Estimates, from a fitted model

Columns: ML-estimated refractive index; ML-estimated modulus of elasticity [GPa]
B$_3$Br$_6$F$_{24}$O$_8$Tl: 1.52, 18.5
Cl$_6$Cs$_3$MnNa: 1.61, 24.9
Bi$_4$Ge$_3$Se$_{12}$: 4.17, 43.2
H$_8$Na$_2$O$_{12}$Se$_2$Zn: 1.55, 41.2
Ca3Sb: 2.88, 53
Ge3O12Ti4: 2.35, 151
CaCl$_2$O$_6$ (P2$_1$/c): 1.55, 32.7
Dy6Ga8O21: 1.95, 231
MgO$_6$Sm$_2$Sn: 1.99, 200
K2Sr2Te3Se12: 2.99, 29.5
Dy$_2$O$_7$Pt$_2$: 2.47, 233
FeKO$_6$PtS: 1.93, 77
gadolinium oxyhydroxide (GdO(OH)): 1.91, 120
Cu2Sn0.9HgPb0.1Se4: 2.74, 53
Cr$_3$O$_{12}$Rb$_2$Zn$_2$: 1.88, 41.5
BaO$_6$PdW: 2.21, 98
Br$_3$CoH$_4$N (Pm$\bar{3}$m): 1.86, 25.6
AgF$_6$FeRb$_2$ (Fm$\bar{3}$m): 1.55, 49.7
AsBa2CrFeO3: 3.12, 116
GeK$_8$O$_6$: 1.63, 39.0
Ca$_2$K$_2$O$_{12}$Se$_3$: 1.58, 50
Cs0.8K0.2Cl: 1.59, 22.7
CsO$_8$W$_2$Y: 2.03, 97
Na2H2SO5: 1.46, 39.5
Mg2.9As2Fe0.1O8: 1.66, 124
BaMn$_2$N$_6$Sr: 2.74, 101
HKMoO$_4$ (Pbca): 1.67, 30.8
TeP2H8Cl6: 1.78, 10.4
K$_2$Mg$_2$Mo$_3$O$_{12}$: 1.72, 52
NaO$_6$RhSi$_2$: 1.89, 167
Rb3FeC6O6: 1.64, 42.0
Cd0.986S0.755As0.0026Sb0.2564: 2.66, 45.8